Estimates, from a fitted model

For each compound: ML-estimated fundamental gap [eV]; ML-estimated Debye temperature θ_D [K]; ML-estimated atomic volume [Å³]; ML-estimated modulus of elasticity [GPa]
R3c Ag3As0.5Sb0.5S3 is 1.93 134 21.5 20
Zn3Rb2Se4 is 3.04 200 26.9 40
RbGa5Ba4Se12 is 2.52 183 29.4 40
Tl2SeI6 is 1.22 104 38.1 18
Cu2ZnSn0.57Ge0.43S4 is 1.71 323 19.44 80
BiTlO3 is 1.95 237 15.20 90
V2CdK2O6Br2 is 2.60 244 19.37 38
P21 AlIBr6 is 2.18 116 34.9 13
P-3m1 Zr0.96Hf0.04SSe is 1.34 240 23.8 60
thallium phosphide is 0.41 201 26.1 62
AuMg3O3F3 is 3.26 446 11.26 150
Li2CsSb is 1.40 192 30.4 28
BaBrCl is 6.85 197 31.3 36
Cu2Ga0.04Ge0.96Se3 is 1.07 242 21.7 56
Li3VO3.97S0.03 is 3.84 572 10.70 90
CuIn0.68Ga0.32S2 is 1.70 292 20.4 76
Ga1.97Ge0.03O3 is 5.00 562 10.49 220
Ca3LiOs0.98Nb0.02O6 is 1.30 459 12.10 150
MgGe0.1Si0.9As2 (I-42d, No. 122) is 1.85 316 23.2 75
Fe2TiMg2Sm4S12 is 0.89 313 20.2 90
K5Nd3ZnGe2S12 is 3.00 246 25.4 45
Cu3O4Re is 1.22 254 12.81 57
CuInY3Se7 is 1.67 233 24.3 68
Sb1.9Cr0.1Te3 is 0.26 163 31.5 46
Ga1.95Al0.05S3 is 3.06 313 21.5 65
SrGeN2 is 3.36 402 14.65 130
Rb3AsSe3N is 1.83 144 31.8 18
MgHo1.6Dy0.4Se4 is 2.37 220 26.9 59
La0.98Ce0.02Br2.25Cl0.75 (P6_3/m, No. 176) is 5.48 187 30.3 36
ordered Ba0.5Ca1.5CoDyO5 is 1.94 409 13.51 150
K2CdSi2O6 is 5.00 422 14.36 90
SrTe0.87S0.13 (Fm-3m, No. 225) is 3.42 215 35.5 57